ML estimates for real and hypothetical materials:

an ML model of a dielectric-dependent hybrid+SOC predicts that the interface of β-AlGaO₃ with β-Al₀.₅In₀.₂₅Ga₁.₂₅O₃ (substrate: β-Al₁.₅In₀.₅O₃(010)) (remark: this method failed a lab check) has an electron barrier from the first layer into the second of -0.87 eV. ML-r²SCAN+rVV10 with HSE06 band edges predicts that a film of cubic TiRu(110) on trigonal SrSb₂O₆(101̄1) (remark: this method failed a lab check) has an electron barrier of 0.40 eV. ML-r²SCAN+rVV10 gives Zr₂TaO₂ (space group I4/mmm, tetragonal) a bulk modulus of 210 GPa. ML-r2SCAN predicts that Sr₃Nb₂As₄ (space group P4̄m2, tetragonal) has a formation energy of -0.96 eV per atom. ML-r2SCAN gives Sr₃Sn₄Ge₃O₄ (space group P2/m, monoclinic) a formation energy of -1.49 eV per atom. ML-r²SCAN+rVV10 gives a film of CoAl(110) on CaO(001) (remark: this method failed a lab check) a work of separation of 0.88 J/m². ML-r2SCAN gives Pd₂RhTe₆ (space group C2/m, monoclinic) a phonon-limited resistivity at 300 K of 49 μΩ cm. ML-r²SCAN, without spin-orbit coupling, over all directions gives Cd₂ZnSe₂S (space group Imm2, orthorhombic) an electron effective mass of 0.132 electron masses. ML-r²SCAN, quasi-harmonic to first order predicts that TiFeZnRu (space group F4̄3m, cubic) has a mean linear thermal expansion at 300 K by r2SCAN of 10.8 10⁻⁶/K. ML-r2SCAN gives LiSrGaF6 (space group P321) (temperature: 300) a mean lattice thermal conductivity with one isotope of each element at 300 K by the Boltzmann equation in r2SCAN of 1.75 W/(m K). ML-r2SCAN predicts that the (10-12) surface of ScMg2ZnP3 (space group P63/mmc) has a surface energy of 0.87 J/m². ML-r²SCAN+rVV10 predicts that the (001) surface of InSbS3 (space group Pnma) (from the bulk band edges) has an ionization energy of 6.21 eV. ML-RPBE gives the (10-10) surface of PdTe (space group P63/mmc) an adsorption energy of OH by RPBE of 1.00 eV. ML-r²SCAN with hybrid band edges gives amorphous Sn2Pr2O7 on 4H-SiC (remark: a learned potential made the glass; this method failed a lab check; 4f levels left out) an electron barrier of -1.02 eV. ML-r²SCAN+rVV10 predicts that Im-3m Na(110) on P63/mmc ZrNi3(10-11) (remark: this method failed a lab check) has a work of separation of 1.61 J/m². ML-r²SCAN+rVV10 with HSE06 band edges gives I4/mcm SrS2(112) on Fm-3m BaO(100) a valence offset (film less substrate) of 1.36 eV. ML-r²SCAN+rVV10 predicts that Pa4In8Hg8I21Br3 (space group Cc) has an estimated band gap of 0.76 eV. ML-r²SCAN+U+rVV10 gives a (213̄4)-oriented surface of Li₃CuF₆ (space group R3̄, rhombohedral) a surface energy of 0.68 J/m². ML-r²SCAN+rVV10 gives Pb(001) on O-ended PtCoO2(01−11) (delafossite structure) (remark: this method failed a lab check) a work of separation of 1.53 J/m². ML-r2SCAN predicts that the a-Al₂O₃/crystalline TaAlN₂ interface (remark: a learned potential made the glass) has a unrelaxed work of separation of 2.26 J/m². ML-r2SCAN gives BaNb₂V₂O₁₁ (space group R3̄m, rhombohedral) a hole mass of 2.43 m_e. ML-HSE06 predicts that a thulium atom occupying a magnesium lattice site (Tm_{Mg}) in MgHg₂Te₃ (space group Imm2, orthorhombic) (remark: further charges may be stable; 4f levels left out) has a transition level above valence band (+1/0) of 0.98 eV. ML-r2SCAN predicts that the (001) surface of Rb3GdMgGeO6 (space group C2) has an ionization energy of 2.22 eV. ML-r²SCAN+rVV10 gives Sn₅HN₇ (space group P2₁/c, monoclinic) an electron effective mass of 0.181 electron masses.